Surrogate-model predictions

{"formula": "Pm-3m LaB6(111) on P63/mmc Ti2GaN(0001)", "xc": "ML-predicted r²SCAN+rVV10", "work of separation [J/m²]": 3.93}
{"formula": "V5Si3(100)/Os(10-11) stack", "xc": "ML-predicted r²SCAN+rVV10", "work of separation [J/m²]": 5.93}
{"formula": "P-3m1 Sc2C(01-11) on P213 RuSi(100)", "xc": "ML-predicted r²SCAN+rVV10", "remark": "this method failed a lab check: work of separation", "work of separation [J/m²]": 3.46}
{"formula": "Cd(0001)/LaPO4(001)", "xc": "ML-predicted r²SCAN+rVV10", "remark": "this method failed a lab check: a work of adhesion's change between two substrates", "work of separation [J/m²]": 0.43}
{"formula": "VRh3(110)/Mo3B2(100) stack", "xc": "ML-predicted r²SCAN+rVV10", "work of separation [J/m²]": 5.55}
{"formula": "PbSe(100)/RbN3(101) stack", "xc": "ML-predicted r²SCAN+rVV10", "work of separation [J/m²]": 0.24}
{"formula": "PtGe2(010)/NbP(001) stack", "xc": "ML-predicted r²SCAN+rVV10", "work of separation [J/m²]": 3.13}
{"formula": "YAg(111)/CuTe(001) stack", "xc": "ML-predicted r²SCAN+rVV10", "work of separation [J/m²]": 1.53}
{"formula": "LaPd3(111)/NdSe(100) stack", "xc": "ML-predicted r²SCAN+rVV10", "work of separation [J/m²]": 1.67}
{"formula": "Sc(0001) on MgB-ended MgB2(10−14) (aluminium diboride structure)", "xc": "ML-predicted r²SCAN+rVV10", "remark": "this method has passed no lab check, and failed one on pairs that react", "work of separation [J/m²]": 3.19}
{"formula": "P6/mmm LaCu2(10-10) on Fm-3m Li2O(111)", "xc": "ML-predicted r²SCAN+rVV10", "remark": "this method failed a lab check: work of separation", "work of separation [J/m²]": 0.75}
{"formula": "BaBiO3(10-1)/ErNiSb(110) stack", "xc": "ML-predicted r²SCAN+rVV10", "work of separation [J/m²]": 2.87}